At the ML-DFT-r2SCAN level, a neutral vacant scandium site in Au1 C1 Mn1 Sc2 (space group P4/mmm) (under scandium-rich conditions) shows a change in net magnetisation of 0.2 μ_B.